# A fitted model's guesses for materials that may not exist (not simulated directly)

ML-r²SCAN predicts that cubic NbIrGe [F-43m] has a max. thickness-mode k² of 0.09 %.
ML-r²SCAN predicts that Y2Hf5Sc3Nb5O30 [P42nm] has a max. thickness-mode k² of 0.12 %.
ML-r2SCAN+rVV10 and r2SCAN gives orthorhombic ZnAl2GeSe6 [Pna21] a max. thickness-mode k² of 0.30 %.
ML-r²SCAN predicts that tetragonal AgLaMo2O8 [I-4] has a max. thickness-mode k² of 0.16 %.
ML-r2SCAN+rVV10 and HSE06 gives Sr5Fe4S11 [Pmn21] a max. thickness-mode k² of 0.33 %.
ML-r²SCAN gives monoclinic Zn(ClO3)2 [P21] a max. thickness-mode k² of 5.25 %.
ML-r2SCAN+U and HSE06 predicts that orthorhombic Ga3O5F [Pmn21] has a max. thickness-mode k² of 2.00 %.
ML-r²SCAN gives triclinic ZnGa2SeS3 [P1] a max. thickness-mode k² of 0.29 %.